ML-r2SCAN+rVV10 with HSE06 band edges gives the Ir(111)/YCrO3(100) interface, fit 2 (remark: this method failed a lab check) a Schottky barrier to the conduction band of 2.33 eV.
ML-r2SCAN+rVV10 with HSE06 band edges gives the WN(10-12)/PtF4(010) interface (remark: this method failed a lab check) a Schottky barrier to the conduction band of 1.44 eV.
ML-r2SCAN+rVV10 with HSE06 band edges gives R-3m LiPb(11-20) on Cmc21 Ge2ON2(110) (remark: this method failed a lab check) a Schottky barrier to the conduction band of 1.15 eV.
ML-r2SCAN+rVV10 with HSE06 band edges gives the PrCd(110)/cubic HfO2(111) interface (remark: this method failed a lab check; 4f levels left out) a Schottky barrier to the conduction band of 1.02 eV.
ML-r2SCAN+rVV10 with HSE06 band edges gives Fd-3m Ti2C(110) on Cmce Ba5Sb4(100) (remark: this method failed a lab check) a Schottky barrier to the conduction band of 0.22 eV.
ML-r2SCAN+rVV10 with HSE06 band edges predicts that the Ti5Si3(10-10)/ZnIn2Te4(100) interface (remark: this method failed a lab check) has a Schottky barrier to the conduction band of 0.78 eV.
ML-r2SCAN+rVV10 with HSE06 band edges predicts that the Re(10-10)/InSe(0001) (P-6m2) interface (remark: this method failed a lab check) has a Schottky barrier to the conduction band of 0.47 eV.
ML-r2SCAN+rVV10 with HSE06 band edges predicts that the ZrS(001)/PtS2(0001) interface (remark: this method failed a lab check) has a Schottky barrier to the conduction band of 0.36 eV.
ML-r2SCAN+rVV10 with HSE06 band edges gives P4/mmm Sr2Nb5O9(001) on I-42d CuGaSe2(101) (remark: this method failed a lab check) a Schottky barrier to the conduction band of 0.27 eV.
ML-r2SCAN+rVV10 with HSE06 band edges gives the Er(0001)/LaSF(001) interface (remark: this method failed a lab check; 4f levels left out) a Schottky barrier to the conduction band of -0.38 eV.
ML-r2SCAN+rVV10 with HSE06 band edges predicts that the MnPt(110)/rhombohedral LaAlO3(0001) interface (remark: this method failed a lab check) has a Schottky barrier to the conduction band of 1.50 eV.
ML-r2SCAN+rVV10 with HSE06 band edges gives the hexagonal NbN(10-10)/MoO3(100) interface (remark: this method failed a lab check) a Schottky barrier to the conduction band of 0.31 eV.